Formula, Symmetry, Functional, Electronic DOS at the Fermi energy [per eV per atom]
YTaAg, Cmcm, ML-DFT-r2SCAN, 0.7
Sr2YRu2, P4/mbm, ML-DFT-r2SCAN, 0.58
Y₂₄Nb₈Sn₃Te₄As₂₁, P1̄, ML-DFT-r2SCAN, 0.30
CeCrPt3, P63/mmc, ML-DFT-r2SCAN, 0.8